Approximate values: calculated results with some random noise added.

Q: What is the approximate DFT-r2SCAN energy relative to the main interface site (Ga site, third atomic layer of GaN) for Cd substituting for Al or Ga at the AlN/GaN(0001) interface (2D concentration of 2.85×10¹⁴ atoms per cm²)? A: 0.07 eV.
The approximate DFT-r2SCAN data give the upper bound on the migration barrier in the (0 1 0) plane for Zr migration by the interstitial mechanism in HfO2 (Pca21, polar orthorhombic, charge +4) (remark: r2SCAN's barrier changed by +0.48 eV from the smaller supercell to the larger, so it may not be converged in the cell's size) as about 3.33 eV.
In this work, the segregation energy E$_{seg}$ from the Si$_{0.25}$Ge$_{0.75}$ interior for Al_Ge or Al_Si at the Ge/Si$_{0.25}$Ge$_{0.75}$(001) heterointerface (2D concentration of 1.59×10¹⁴ atoms per cm²) (remark: the alloy is an ordered stand-in) at the approximate DFT-HSE06 level is about -0.09 eV.
Note that the approximate r2SCAN (VASP, relaxed) shift in the Schottky barrier for electrons for P-doped a-Ti$_{0.50}$(Si,Ge)0.50/Si$_{0.5}$Ge$_{0.5}$ contact sample 11 (dopant on Si site 2, plane 2, coordination: 3 Ge + 1 Si) is about -0.74 eV.
In the approximate r2SCAN+rVV10 with HSE06 band edges description of a film of Pnma LaLuO$_3$(100) on Fm-3m AgBr(110), the valence band offset E$_v$(film) − E$_v$(substrate) is -0.76 eV.
For a film of P6$_3$mc InN(11-20) on I-42d AgAlS$_2$(101), the approximate r2SCAN+rVV10 with HSE06 band edges valence band offset E$_v$(film) − E$_v$(substrate) is 0.65 eV.
For the GB segregation energy E$_{seg}$ per defect for a Σ11(113) grain boundary in Ir with N in hole 3, the approximate LDA (VASP, on a learned potential's structure, mesh ang: 32) value is about -1.47 eV.
Going by approximate r2SCAN+rVV10, the unrelaxed W$_{sep}$ for monolayer WS2 on Au(111) should be about 0.30 J m⁻².
Estimated partition energy ΔE$_{part}$ (in Ge relative to in Si) for S in place of Ge or Si at the interface of Ge on Si(110) (1.59×10¹⁴ per cm²) (approximate DFT-r2SCAN): about -0.20 eV.
For the migration barrier along [0 0 1] for Pt migration by the interstitial mechanism in HfSiO4 (I41/amd, zircon-type, charge +2), the approximate DFT-r2SCAN value is about 0.7 eV.
Approximate DFT-r2SCAN | interstitial oxygen at the interface of silicon grown on (001)-oriented Si$_{0.75}$Ge$_{0.25}$ (2D concentration of 1.66×10¹⁴ atoms per cm²) (remark: the alloy is an ordered stand-in; a nearly equal site gives another shift) | shift in band alignment of silicon with respect to Si$_{0.75}$Ge$_{0.25}$ | -0.06 eV
The table lists the approximate DFT-r2SCAN migration barrier ΔE$_m$ in all three dimensions (upper limit) for H$_{i}$ migration in hexagonal boron nitride (+1 charge state) as 3.0 eV.
Here the ideal work of separation for Fm-3m ThSe(100) on Pmmm KAuO2(010) (remark: this method failed a lab check: work of separation) is given by approximate r2SCAN+rVV10 as about 0.2 J m⁻².
Our approximate DFT-r2SCAN estimate of the segregation energy E$_{seg}$ from the Si$_{0.25}$Ge$_{0.75}$ interior for Ga in place of Ge or Si at the interface of Ge on Si0.25Ge0.75(001) (0.79×10¹⁴ per cm²) (remark: the alloy is an ordered stand-in) is -0.02 eV.
Going by approximate HSE06+SOC, the valence band offset E$_v$(first layer) − E$_v$(second layer) for the GaN/Al$_x$Ga$_{1-x}$N (x = 0.25) heterojunction (substrate: GaN(0001)) (remark: this method failed a lab check: barrier for holes) should be about 0.1 eV.
Note that the approximate r2SCAN with HSE06 band edges Schottky barrier Φ$_p$ for TiB on AlAs(001) (remark: this method failed its lab check) is about 1.05 eV.
